Estimated by a model fitted to DFT

[ML-predicted HSE06] monoclinic HfO2, Fe_i defect and a single S atom replacing O on neighbouring sites: binding energy (positive if they attract) (S_O(0) + Fe_i(-2) → S_O–Fe_i(-2)) = 0.78 eV